## Pr4FeCu2AgPtO12 (space group P-1)
ML-r2SCAN with spin–orbit coupling results
valence spin splitting: 0.0 meV

## ordered SrBr₀.₅Cl₁.₅ (space group Amm2)
ML-r2SCAN with spin–orbit coupling results
valence spin splitting: 0.1 meV

## Mg2GeSiP4 (space group I-4)
ML-r2SCAN with spin–orbit coupling results
valence spin splitting: 0.0 meV

## Cs2SeBr6 (space group P4/mnc)
ML-r2SCAN with spin–orbit coupling results
valence spin splitting: 0.0 meV

## SiH₃Cl (space group P2₁/c)
ML-r2SCAN with spin–orbit coupling results
valence spin splitting: 0.0 meV

## C₁₁H₉IN₄Se (space group P2)
ML-r2SCAN with spin–orbit coupling results
valence spin splitting: 9.9 meV

## Rb8Hf3ZrS4I16 (space group Pc)
ML-r2SCAN with spin–orbit coupling results
valence spin splitting: 0.8 meV

## Na₂ZrCl₂F₄ (space group P1̄)
ML-r2SCAN with spin–orbit coupling results
valence spin splitting: 0.0 meV

## CaMg2Si3BAs7 (space group R3)
ML-r2SCAN with spin–orbit coupling results
valence spin splitting: 4.1 meV

## RbTlGeSeS2 (space group C2/m)
ML-r2SCAN with spin–orbit coupling results
valence spin splitting: 0.0 meV

## ScGa₃C₃ (space group R3̄c)
ML-r2SCAN with spin–orbit coupling results
valence spin splitting: 0.0 meV

## CdHfCl₆ (space group P3̄1c)
ML-r2SCAN with spin–orbit coupling results
valence spin splitting: 0.0 meV

## BaScAgTe3 (space group P21/m)
ML-r2SCAN with spin–orbit coupling results
valence spin splitting: 0.0 meV

## CdAlSbS (space group R3m)
ML-r2SCAN with spin–orbit coupling results
valence spin splitting: 0.0 meV

## KYI₄ (space group C2/c)
ML-r2SCAN with spin–orbit coupling results
valence spin splitting: 0.0 meV

## Cd2Ge2Te5As6 (space group P-3)
ML-r2SCAN with spin–orbit coupling results
valence spin splitting: 0.0 meV